Estimates for ideal, clean interfaces

| formula | theory | remark | work of separation [J/m²] |
|---|---|---|---|
| Pmmn Ag₃Sn(100)/F4̄3m yttrium platinum antimonide (110) interface | ML-estimated r2SCAN+rVV10 | this method failed a lab check: work of separation | 1.58 |